Surrogate-model predictions

ML-r2SCAN+rVV10 predicts that tetragonal ZrS(001) on cubic AuZn(100) has a work of separation of 0.98 J/m².
ML-r2SCAN+rVV10 predicts that cubic ZrN(100) on half-Heusler LiZnN(100) (remark: this method failed a lab check: work of separation) has a work of separation of 1.54 J/m².
ML-r2SCAN+rVV10 gives monoclinic Ba$_3$P$_{14}$(010) on cubic ScAuSn(100) a work of separation of 1.02 J/m².
ML-r2SCAN+rVV10 predicts that cubic Si(111) on tetragonal Tb$_2$O$_2$Te(101) has a work of separation of 1.48 J/m².
ML-r2SCAN+rVV10 gives fcc Ag(100) on cubic PbTiO$_3$(100) (remark: this method failed a lab check: work of separation) a work of separation of 1.06 J/m².
ML-r2SCAN+rVV10 predicts that Fm-3m CaO(100) on I41/amd TiO2(112) has a work of separation of 0.48 J/m².
ML-r2SCAN+rVV10 predicts that CoAl(110)/Li$_3$PO$_4$(110) (remark: this method failed a lab check: a work of adhesion's change between two substrates) has a work of separation of 0.52 J/m².
ML-r2SCAN+rVV10 predicts that ZrSi2-type HfGe$_2$(010) on orthorhombic PtO$_2$(100) (remark: this method failed a lab check: work of separation) has a work of separation of 4.83 J/m².
ML-r2SCAN+rVV10 predicts that C15 YNi$_2$(100) on hexagonal Hf(10-10) has a work of separation of 3.65 J/m².
ML-r2SCAN+rVV10 predicts that F-43m CuCl(110) on F-43m GaP(110) has a work of separation of 1.16 J/m².
ML-r2SCAN+rVV10 predicts that tetragonal Ba$_2$ZrO$_4$(001) on orthorhombic SrZrO$_3$(101) has a work of separation of 2.54 J/m².
ML-r2SCAN+rVV10 predicts that Pt(001) on MgO(001) (rock salt structure) (remark: this method failed a lab check: a work of adhesion's change between two substrates) has a work of separation of 1.12 J/m².
ML-r2SCAN+rVV10 gives cubic LaNi$_2$(100) on orthorhombic Cu$_2$SnTe$_3$(010) a work of separation of 2.37 J/m².
ML-r2SCAN+rVV10 predicts that Fd-3m HfMo2(110) on I4/mcm Mo2B(001) has a work of separation of 5.2 J/m².
ML-r2SCAN+rVV10 predicts that I-42d CuAlS2(110) on F-43m LuNiSb(110) has a work of separation of 1.32 J/m².
ML-r2SCAN+rVV10 predicts that cubic LiBr(100) on orthorhombic Na$_3$AgO$_2$(001) has a work of separation of 0.38 J/m².
ML-r2SCAN+rVV10 gives P63/mmc GaS(0001) on Fd-3m MgRh2O4(111) a work of separation of 0.88 J/m².
ML-r2SCAN+rVV10 predicts that cubic ScAl$_3$(110) on rock-salt LiI(110) (remark: this method failed a lab check: work of separation) has a work of separation of 0.85 J/m².
ML-r2SCAN+rVV10 predicts that rutile IrO$_2$(110) on cubic Cu$_3$Au(111) has a work of separation of 2.08 J/m².
ML-r2SCAN+rVV10 predicts that tetragonal CuInS$_2$(110) on cubic Li$_2$Te(110) has a work of separation of 0.49 J/m².
ML-r2SCAN+rVV10 gives Chevrel-phase Mo$_3$Te$_4$(01-12) on tetragonal Ta$_5$Ge$_3$(110) a work of separation of 1.77 J/m².
ML-r2SCAN+rVV10 predicts that Fm-3m Na2O(111) on P-3m1 SrMg2As2(0001) has a work of separation of 0.75 J/m².
ML-r2SCAN+rVV10 gives tetragonal InBi(001) on α-Pt$_2$Si(101) a work of separation of 1.3 J/m².
ML-r2SCAN+rVV10 predicts that rhombohedral La$_4$Ti$_3$O$_{12}$(01-12) on olivine-type BeAl$_2$O$_4$(100) has a work of separation of 2.38 J/m².
ML-r2SCAN+rVV10 predicts that cubic SrPd$_2$(110) on hexagonal AlN(11-20) (remark: this method failed a lab check: work of separation) has a work of separation of 1.74 J/m².
ML-r2SCAN+rVV10 gives cubic Nb$_3$Pt(110) on chalcopyrite CuInTe$_2$(110) (remark: this method failed a lab check: work of separation) a work of separation of 2.62 J/m².
ML-r2SCAN+rVV10 gives orthorhombic PtSi(011) on tetragonal CrO$_2$(101) a work of separation of 2.55 J/m².
ML-r2SCAN+rVV10 predicts that hexagonal Tc(10-10) on hexagonal NiSb(10-11) has a work of separation of 3.45 J/m².
ML-r2SCAN+rVV10 predicts that cubic ZrN(100) on fcc Ni(111) has a work of separation of 3.02 J/m².
ML-r2SCAN+rVV10 predicts that cubic LaCd(110) on monoclinic Pt$_5$Se$_4$(001) has a work of separation of 2.36 J/m².
ML-r2SCAN+rVV10 gives trigonal Pd$_3$P$_2$S$_8$(0001) on trigonal InSiTe$_3$(0001) a work of separation of 0.14 J/m².
ML-r2SCAN+rVV10 predicts that hexagonal Ru(10-11) on cubic V$_3$Si(110) has a work of separation of 5.62 J/m².